Calculated results with some random noise added

formula  symmetry  system  functional  remark  result
baddeleyite (ZrO2)  -  Hf on Zr's site next to La on Zr's site  approximate HSE06  the host may rearrange around Hf_Zr–La_Zr(+1)  energy of the +2/+1 transition above the valence band top 0.49 eV
wurtzite GaN  -  interstitial F next to interstitial F  approximate HSE06  -  energy of the -1/-2 transition above the valence band top 2.24 eV
2H-MoS2  P63/mmc  complex of a chlorine atom occupying a sulfur site and phosphorus in place of one sulfur atom  approximate HSE06  -  binding energy of the complex formed via Cl_S(+1) + P_S(-1) → Cl_S–P_S(0) 0.56 eV
monoclinic HfO2  P21/c  nearest-neighbor pair of a H_i interstitial and a vacancy on the hafnium site  approximate HSE06  v_Hf(-4) may not be converged  complex binding energy with E_F at mid-gap 2.3 eV
YOF  R-3m  Ca(Y) diffusing via V(Y) in the -4 charge state, rhombohedral  approximate HSE06  The guest and the vacancy have formal charges of one sign, so they may repel, and be kept together only by the definition  rate-limiting migration barrier (within the (0 0 1) plane) 2.99 eV
zinc-blende InP  -  In vacancy beside substitutional Se on the P sublattice  approximate HSE06  Se_P–v_In(+1) can rearrange into a lower defect; Se_P–v_In can rearrange into a lower defect; v_In(0) can rearrange into a lower defect; the host may rearrange around v_In(0); v_In can rearrange into a lower defect  binding energy (positive if they attract) (Fermi level at the valence band's top) 0.19 eV
wurtzite AlN  -  nearest-neighbour configuration of the S_N substitutional defect and Mg on the Al sublattice  approximate HSE06  -  E_B (neutral) 5.31 eV
4H-SiC  P63mc  nearest-neighbor pair of a chlorine atom occupying a carbon site and aluminum replacing a silicon atom  approximate HSE06  -  binding energy (Fermi level at the conduction band's bottom) 1.34 eV
diamond  -  Be on the C site paired with Sn replacing a C atom  approximate HSE06  -  neutral binding energy 5.48 eV
HfZrO4  Pc  gallium atom occupying a hafnium site paired with tungsten in place of one hafnium atom, an ordered alloy  approximate HSE06  some electrons of Ga_Hf–W_Hf(-4) may be the host's own; some electrons of W_Hf(-3) may be the host's own; a level of Ga_Hf–W_Hf may be missing  complex binding energy for total charge -4 0.02 eV
cuprite Cu2O  -  Cu monovacancy and substitutional N on the O site side by side  approximate HSE06  the host may rearrange around v_Cu(0)  binding energy of the neutral pair -0.29 eV
β-Si3N4  -  Na_i carrying total charge +1  approximate r2SCAN  -  hopping barrier for long-range diffusion (along [0 0 1]) 0.12 eV